Machine-learning estimates, not calculations

crystal; method; remark; work of separation [J/m²]
Cd(0001)/OsO₂(101) (rutile structure) stack; ML-estimated r²SCAN+rVV10; this method has passed no lab check, and failed one on pairs that react; 1.16